According to ML-r2SCAN+rVV10, BeGeSi2As2(221) surface (Cmc2_1, #36) has a surface energy γ of 1.1 J m⁻².
According to ML-r2SCAN, Rb3Mo10C15(100) surface (Amm2, #38) has a surface energy γ of 0.2 J m⁻².
At the ML-r2SCAN level, the (131) surface of Sc5TiIn2 (Amm2) shows a surface energy γ of 1.3 J m⁻².
At the ML-r2SCAN level, AgCu2PS4(101) surface (I-42m, #121) shows a surface energy γ of 0.3 J m⁻².